Estimated by a model fitted to DFT

| formula | symmetry | case | theory | remark | result |
|---|---|---|---|---|---|
| 4H-SiC | - | nearest-neighbor pair of a Te atom occupying a C site and Ge on the Si site | ML-HSE06 | shallow levels aren't counted | ε(+2/0) measured down from the conduction band edge 0.76 eV |
| monoclinic HfO2 | P21/c | nearest-neighbor pair of a Na_i interstitial and silicon at a hafnium site | ML-HSE06 | shallow levels aren't counted | +1/0 level, VBM-referenced 4.51 eV |